# Estimates from a network trained on simulations for known or invented materials (not first-principles results)

crystal, symmetry, system, theory, remark, result
junction between Ge and Ga0.25In0.75P on a (110) GaAs substrate, -, -, ML-HSE06 + spin-orbit coupling, this method failed a lab check, electron barrier from the first layer into the second 0.1 eV
a-Mg21.7La12Si10.6O45.1N10.6, -, -, ML-DFT-r2SCAN, a learned potential made the glass, formation energy -2.7 eV/atom
Ca7Y5Ir4O24, P1, "neutral O vacancy, O-rich", ML-DFT-r2SCAN, -, defect formation energy 3.1 eV
monoclinic GeSi2O6, "C2/c, monoclinic", O-site N (N_O), ML-DFT-HSE06, further charges may be stable, transition level above valence band (0/-1) 3.5 eV
Na3TeF, C2/m, -, ML-DFT-HSE06, -, predicted band gap 2.8 eV
orthorhombic Ti3Ni9B6Mo8O48, "Cmc21, orthorhombic", -, ML-r2SCAN+U, -, mean electron mass 9 electron masses
PtP2, C2/c, -, ML-DFT-r2SCAN, -, static permittivity 19
Fm-3m K2Pt(111)/P4/nmm BiOI(001) interface, -, -, ML-r2SCAN+rVV10, this method failed a lab check, work of separation 0.2 J/m²